It is well established that the ML-estimated band-gap energy of orthorhombic Zn2AsClO4 (space group Pbcm) is 4.8 eV.
OK so Fe3AgO5 has an ML-estimated band gap of 1.7 eV.